Estimates, from a fitted model

# ML-estimated bandgap [electronvolts]; ML-estimated polycrystalline bulk modulus [GPa]
Sc$_{0.15}$VIn$_{0.85}$O$_{4}$: 3.15 104
Cs$_{3}$AsMo$_{3}$O$_{13}$: 3.27 31.3
Ba$_{0.7}$Sr$_{0.3}$Ca$_{7}$O$_{8}$: 6.09 107
Re$_{3}$P$_{7}$: 0.61 212
Si$_{0.6}$Ge$_{0.4}$S$_{2}$: 3.55 25.0
Sr$_{0.8}$Ba$_{0.2}$Cu$_{2}$O$_{3}$: 0.94 76
CdGdRbSe$_{3}$: 2.71 28.1
Zn$_{9}$Na$_{6}$As$_{6}$P$_{2}$: 1.32 44.3
Y$_{0.5}$Al$_{0.5}$N (P6$_{3}$mc): 3.72 144
Ag$_{3}$ZrS$_{4}$: 1.76 54
ErNi0.96Sb0.3P0.7: 0.35 115
PrH3: 2.20 75
Rb3BiTe3: 1.27 12.0
Co$_{2}$In$_{4}$Al$_{9}$Dy$_{3}$S$_{26}$: 1.98 54
MnMoO$_{3.98}$S$_{0.02}$: 2.88 83
GaMg$_{2}$YTe$_{5}$: 1.20 35.3